Output of a DFT surrogate for known or invented materials.

With ML-r2SCAN+rVV10, we obtain for MoS6V2 [#156] a shear modulus of 32.0 GPa.

Calculations on BaGaPdSn [#160] with ML-r²SCAN yield a shear modulus of 21.6 GPa.

Calculations on Ir2Zn [C2/m] with ML-r²SCAN yield a shear modulus of 118 GPa.

Calculations on Al2AmLaO6 [#4] with ML-r2SCAN+rVV10 yield a shear modulus of 111 GPa.

Calculations on VFeBiAsO8 [I4mm] with ML-r2SCAN+rVV10 yield a shear modulus of 70 GPa.

With ML-GGA-PBEsol, we obtain for B2PdTiZn [#187] a shear modulus of 86 GPa.

Calculations on LiV4O4F [I4/m] with ML-r2SCAN+U+rVV10 yield a shear modulus of 76 GPa.

Calculations on HfNO3Ta [#38] with ML-r²SCAN yield a shear modulus of 103 GPa.